Rough figures, taken from calculations and perturbed at random

[approximate r2SCAN] zinc-blende CdTe, interstitial Mg, q = +2: long-range migration barrier (in all three dimensions) = 0.15 eV